These calculated values have been blurred a little, so none is exact

Compound	Symmetry	System	Theory	Remark	Result
monoclinic HfO2	-	Mg on Hf's site next to Y on Hf's site	approximate HSE06	the host may rearrange around Mg_Hf–Y_Hf(+2); the host may rearrange around Mg_Hf(+1); the host may rearrange around Y_Hf(+1)	binding energy (attraction positive) for Mg_Hf(+1) + Y_Hf(+1) → Mg_Hf–Y_Hf(+2) 0.53 eV
alpha-Al2O3	R-3c	C at a site normally held by Al and the La-on-Al substitution on neighbouring sites	approximate HSE06	-	-1/-2 ionization level above the VBM 5.75 eV